At the ML-r²SCAN level, a-HfSiO4 covered by largely disordered NiSr (remark: a learned potential made the glass) shows a unrelaxed work of separation of 2.58 J/m².
At the ML-r²SCAN level, a neutral vacancy on the O sublattice (VO) in SrCaYBiO6 in P-1 (oxygen chemical potential at its upper limit) shows a formation energy of 2.59 eV.
According to ML-r2SCAN+rVV10, the interface between CuAu(101) and rock salt-type TiN(110) (remark: this method failed a lab check) has a work of separation of 2.51 J/m².
According to ML-HSE06+SOC, In0.8125Al0.1875P0.875Sb0.125/ZnS0.375Te0.625 on Zn0.625Cd0.375Se(001) (remark: this method failed a lab check) has an electron barrier from the first layer into the second of 0.44 eV.
At the ML model of the study of adsorption in HSE06+D4 (starting from r2SCAN's structures) level, the (100) surface of LiLa4CuO8 in Cmmm shows an adsorption energy of CO by HSE06+D4 of -0.86 eV.
At the ML-HSE06 level, Ca3CuK3 in C2/m shows an estimated band gap of 0.00 eV.
At the ML-r2SCAN+rVV10 level, Nb3Te(111) on a Ti2GaN(0001) substrate (remark: this method failed a lab check) shows a work of separation of 4.06 J/m².
At the ML-r2SCAN with hybrid band edges level, a film of a-Si0.8Ta0.2O1.8N0.2 on Si (remark: a learned potential made the glass; this method failed a lab check) shows an electron barrier of 1.73 eV.
According to ML-r2SCAN+rVV10, RbI(100) on a Fe3Al(110) substrate (remark: this method failed a lab check) has a work of separation of 0.55 J/m².
According to ML-r2SCAN+rVV10, P4/mmm BaNb7O9(001) on Pna21 ZnSiN2(100) (remark: this method failed a lab check) has a work of separation of 1.71 J/m².
At the ML-r2SCAN+rVV10 with HSE06 band edges level, a Cs2PaF7(001)/CsF(100) heterostructure shows a valence offset (film less substrate) of -1.20 eV.
At the ML-r²SCAN level, a TaGe2/O-terminated diamond(001) Schottky contact shows an interface energy of -1.74 J/m².
At the ML-r2SCAN with HSE06 band edges level, a MoAl5/CdS(10-10) Schottky contact (remark: this method failed a lab check) shows an electron barrier of -0.02 eV.
According to ML-r²SCAN, RbBeF3 in Pnma has a static dielectric constant of 4.84.
According to an ML model of the study of adsorption in HSE06+D4 (starting from r2SCAN's structures), Mo4Nb3W(110) in P4/mmm has an adsorption energy of CO by HSE06+D4 of -2.60 eV.
According to ML-HSEsol, RhSiTe in P21/c has an estimated band gap of 0.93 eV.
At the ML-r²SCAN level, Th2Ni3PtGe4 in P-4m2 shows a shear modulus of 61 GPa.
At the ML-r²SCAN level, a-Al2O3 covered by largely disordered La3Ru, with 7 O/nm² at the interface (remark: a learned potential made the glass) shows a unrelaxed work of separation of 2.99 J/m².
At the ML-r2SCAN+rVV10 with HSE06 band edges level, a TaB(010) contact on ferroelectric orthorhombic HfO2(110) (remark: this method failed a lab check) shows an electron barrier of 1.76 eV.
At the ML-r2SCAN+rVV10 with HSE06 band edges level, F-43m AlSb(111)B on P63mc AlN(10-10) shows a valence offset (film less substrate) of 2.60 eV.
At the ML-HSE06+SOC level, the Hg0.625Mg0.375Se/InP heterojunction, pseudomorphic on ZnTe(001) (remark: this method failed a lab check) shows a hole barrier from the first layer into the second of -0.30 eV.
At the ML-r²SCAN level, GdInSi3TeO12 in P21/c (remark: without LO-TO splitting) shows a highest zone-center phonon frequency of 1104 cm-1.
According to ML-HSEsol, Li2RaP2 in I4/mmm has an estimated band gap of 0.81 eV.
According to ML-r2SCAN+rVV10, Ga2VSb in I-43m has a formation energy of -0.06 eV/atom.
According to ML-r²SCAN, the (110) surface of TaV3N2 in Imma has a surface energy of 2.49 J/m2.
According to ML-r2SCAN+D3, a-As28Sb6S29Te37 (remark: a learned potential made the glass) has a formation energy of 0.02 eV/atom.
According to ML-HSE06, C on Sb's site in NaBeSb in P63/mmc (remark: further charges may be stable) has a transition level above valence band (0/-1) of 0.08 eV.
According to ML-r²SCAN, an isolated Mg solute atom in bcc Cr has a heat of solution from its element of 1.29 eV.
At the ML-r2SCAN+rVV10 level, K3SbSe4 in Cmc21 shows a hole mass of 1.99 m_e.
According to ML-r2SCAN+rVV10, C9H18ClNO2 in P21 has a formation energy of -0.31 eV/atom.
At the ML-r²SCAN level, La3Ir7Zn2 in R-3m shows a bulk modulus of 181 GPa.
According to ML-r²SCAN, TaPd5Zn(001) in P4/mmm has an adsorption energy of H by r2SCAN of -0.36 eV.